Machine-learning estimates, not calculations

ML-r2SCAN gives interstitial Cr diffusion in TiO2 (I41/amd) (anatase, charge +6) a migration barrier of 1.74 eV.